Approximate values: calculated results with some random noise added.

The approximate HSE06 result for the pairing energy (neutral pair from neutral constituents, positive means attraction) of the Cd-Sc pair ($\mathrm{Cd_{Ga}}$–$\mathrm{Sc_{Ga}}$) in GaN (gallium mononitride) is about 0.08 eV.
The approximate r²SCAN migration barrier within the (0 0 1) plane for Be interstitial migration in 4H-carborundum (q=+2) is about 2.21 eV.
According to approximate r²SCAN, the lowest energy found relative to the nearest-neighbour configuration for defects 4.61 Å apart in charge state -1 for the O-Ta pair ($\mathrm{O_{S}}$–$\mathrm{Ta_{Mo}}$) in 2H-moly disulfide (P6$_3$/mmc) equals 0.30 eV.
Q: What is the approximate r2SCAN+rVV10 interfacial work of separation for Fddd TiSi$_2$(111)/P$\bar{6}$2m TaN(10$\bar{1}$1)? A: 2.7 J/m^2.
If approximate HSE06 is used for Si interstitial migration in ordered zinc-blende InGaAs$_2$ (q=+2), the resulting migration barrier within the (0 0 1) plane is 1.16 eV.
With approximate r2SCAN+rVV10 with HSE06 band edges, the ΔE$_v$ (Bi$_2$Te$_2$S relative to BN) for a vertical BN/Bi$_2$Te$_2$S heterostructure of monolayers (remark: this method failed a lab check: barrier for holes) is 0.78 eV.
For reference, the approximate r²SCAN vacancy formation energy (VFE) for diffusion of the $\mathrm{Ag_{Ta}}$-$\mathrm{V_{Ta}}$ complex in bcc elemental tantalum is about 2.89 eV.
What does approximate r²SCAN give for the solute-vacancy binding energy (positive = attractive) of diffusion of the $\mathrm{W_{Al}}$-$\mathrm{V_{Al}}$ complex in Al (aluminium)? about 0.09 eV.
The value we adopt for the approximate r²SCAN ΔE vs. main interface site (Ge site, Ge interior) of In substituting for Ge or Si at the Ge/Si(001) heterointerface (1.69×10¹⁴ cm⁻²) is about -0.08 eV.
The E(impurity at interface) − E(impurity in bulk Ge) for selenium occupying the germanium site at the interface of GaAs grown on (001)-oriented germanium (0.78×10¹⁴ cm⁻²), according to approximate r²SCAN, is -0.4 eV.
Approximate r2SCAN+rVV10 with HSE06 band edges puts the n-SBH for In(101) on HfO2(111) (baddeleyite structure) at 1.31 eV.
We consider a film of P6/mmm TaB$_2$(0001) on Cmce BaSiN$_2$(010) (remark: this method failed a lab check: a barrier's change between two metals on one substrate), for which the approximate r2SCAN+rVV10 with HSE06 band edges p-SBH is about 0.28 eV.
Checked the approximate r²SCAN E(impurity at interface) − E(impurity in bulk Si) for tin occupying the silicon site at the interface of GaP grown on (001)-oriented silicon (0.84×10¹⁴ cm⁻²) and got -0.04 eV.
